These calculated values have been blurred a little, so none is exact.

The table lists the approximate r²SCAN+rVV10 work of separation for trigonal Cs₂PtC₂ (101̄0) deposited on rhombohedral NaLuS₂ (101̄1) as 0.33 J/m².
In this work, the transition level above valence band (-1/-3) for the C–Ge complex (C_N–Ge_Si) in beta-Si₃N₄ (P6₃/m, hexagonal) (remark: some electrons of C_N–Ge_Si(-3) may be the host's own) at the approximate PBE0 level is about 5.86 eV.
Note on Tc in Ni at 650 K: free energy of segregation to grain boundaries with approximate DFT-r2SCAN is -0.11 eV.
Going by approximate r²SCAN with HSE06 band edges, the hole barrier for Hf2Ga on Si(001) (remark: this method failed its lab check) should be about 0.58 eV.
